Machine-learning estimates, not calculations

Task: estimate the ML-r²SCAN+rVV10 result for Sr<sub>2</sub>Sn(001) covered by TbMg(100) (remark: this method failed a lab check: work of separation).
Answer: ideal work of separation 1.29 J m⁻²

Task: estimate the ML-r²SCAN+rVV10 result for cubic ZnS(100) covered by MgGeN<sub>2</sub>(010).
Answer: ideal work of separation 1.71 J m⁻²

Task: estimate the ML-r²SCAN+rVV10 result for BeO<sub>2</sub>H<sub>2</sub>(001) covered by ScAuSn(110).
Answer: ideal work of separation 0.83 J m⁻²

Task: estimate the ML-r²SCAN+rVV10 result for NiTe<sub>2</sub>(0001) covered by FePt(100).
Answer: ideal work of separation 1.96 J m⁻²

Task: estimate the ML-r²SCAN+rVV10 result for FeAl<sub>3</sub>Si<sub>2</sub>(001) covered by ScAl<sub>3</sub>(100).
Answer: ideal work of separation 2.93 J m⁻²

Task: estimate the ML-r²SCAN+rVV10 result for Rh(111) covered by Pt<sub>2</sub>Si(101).
Answer: ideal work of separation 3.44 J m⁻²

Task: estimate the ML-r²SCAN+rVV10 result for GeS(100) covered by ThSiO<sub>4</sub>(100).
Answer: ideal work of separation 0.51 J m⁻²

Q: What does ML-r²SCAN+rVV10 give for Ir(001) on CaTiO<sub>3</sub>(001) (remark: this method failed a lab check: a work of adhesion's change between two substrates)?
A: The ideal work of separation is 1.54 J m⁻².

Q: What does ML-r²SCAN+rVV10 give for ErNiSb(110) covered by NaAlF<sub>4</sub>(010)?
A: The ideal work of separation is 0.5 J m⁻².

Q: What does ML-r²SCAN+rVV10 give for Sr<sub>3</sub>Sn<sub>2</sub>O<sub>7</sub>(100) covered by Pd<sub>3</sub>Sn(100) (remark: this method failed a lab check: work of separation)?
A: The ideal work of separation is 1.06 J m⁻².

Q: What does ML-r²SCAN+rVV10 give for NiSi(011) covered by PdCoO<sub>2</sub>(01-15)?
A: The ideal work of separation is 3.35 J m⁻².

Task: estimate the ML-r²SCAN+rVV10 result for Rb<sub>2</sub>S(111) covered by LiF(100).
Answer: ideal work of separation 0.18 J m⁻²

Task: estimate the ML-r²SCAN+rVV10 result for cubic ZnS(110) covered by SiS<sub>2</sub>(100).
Answer: ideal work of separation 0.17 J m⁻²

Q: What does ML-r²SCAN+rVV10 give for I4/mmm KrF2(112) on P63/mmc MoSe2(0001)?
A: The ideal work of separation is 0.26 J m⁻².

Task: estimate the ML-r²SCAN+rVV10 result for KYS<sub>2</sub>(0001) covered by CoGe<sub>2</sub>(111) (remark: this method failed a lab check: work of separation).
Answer: ideal work of separation 0.31 J m⁻²

Q: What does ML-r²SCAN+rVV10 give for HfC(100) covered by Cu(110)?
A: The ideal work of separation is 2.45 J m⁻².

Q: What does ML-r²SCAN+rVV10 give for Bi<sub>2</sub>MoO<sub>6</sub>(100) covered by YSi(111) (remark: this method failed a lab check: work of separation)?
A: The ideal work of separation is 1.61 J m⁻².

Q: What does ML-r²SCAN+rVV10 give for Fd-3m HfW2(110) on R-3m RbNdSe2(10-14) (remark: this method failed a lab check: work of separation)?
A: The ideal work of separation is 1.7 J m⁻².

Task: estimate the ML-r²SCAN+rVV10 result for Pt<sub>3</sub>Sn(111) on YF<sub>3</sub>(001) (remark: this method failed a lab check: a work of adhesion's change between two substrates).
Answer: ideal work of separation 0.63 J m⁻²

Task: estimate the ML-r²SCAN+rVV10 result for Ba<sub>4</sub>As<sub>2</sub>O(101) covered by LaRh(001) (remark: this method failed a lab check: work of separation).
Answer: ideal work of separation 1.05 J m⁻²

Q: What does ML-r²SCAN+rVV10 give for Li<sub>2</sub>S(111) covered by Ba<sub>3</sub>Nb<sub>2</sub>O<sub>8</sub>(0001)?
A: The ideal work of separation is 0.76 J m⁻².

Q: What does ML-r²SCAN+rVV10 give for Co(0001) on CaTiO<sub>3</sub>(001) (remark: this method failed a lab check: a work of adhesion's change between two substrates)?
A: The ideal work of separation is 1.22 J m⁻².

Task: estimate the ML-r²SCAN+rVV10 result for Pt<sub>2</sub>Ge(10-11) covered by Ni(111).
Answer: ideal work of separation 3.43 J m⁻²

Task: estimate the ML-r²SCAN+rVV10 result for MgAl<sub>2</sub>Se<sub>4</sub>(0001) covered by HfSe<sub>2</sub>(0001).
Answer: ideal work of separation 0.26 J m⁻²